Estimates from a network trained on simulations for known or invented materials (not first-principles results).

We ran ML-r2SCAN+rVV10 on a-SiO2–ZnO–Li2O (80.2 mol% SiO2, 15.6 mol% ZnO, 4.2 mol% Li2O) (remark: a learned potential made the glass) and found that its E is 63 GPa.

We ran ML-r2SCAN+rVV10 on a-Al2O3-La2O3 (molar ratio 94:6) (remark: a learned potential made the glass) and found that its E is 148 GPa.

We ran ML-r2SCAN+rVV10 on amorphous As86Au14 oxide (remark: a learned potential made the glass) and found that its E is 44.6 GPa.

We ran ML-r2SCAN+rVV10 on amorphous Sr61Ta39 oxide (remark: a learned potential made the glass) and found that its E is 63 GPa.

We ran ML-r2SCAN+rVV10 on a-SnO2–TeO2–SrO (53 mol% SnO2, 33 mol% TeO2, 14 mol% SrO) (remark: a learned potential made the glass) and found that its E is 76 GPa.

When a-Sb9Te91 (at.%) is calculated with ML-r2SCAN+rVV10 (remark: a learned potential made the glass), the E is 19.7 GPa.

When a-Si0.61Te0.39O1.66N0.23 is calculated with ML-r2SCAN+rVV10 (remark: a learned potential made the glass), the E is 62 GPa.

When a-SiO2–Al2O3–P2O5 (75 mol% SiO2, 20.6 mol% Al2O3, 4.4 mol% P2O5) is calculated with ML-r2SCAN+rVV10 (remark: a learned potential made the glass), the E is 75 GPa.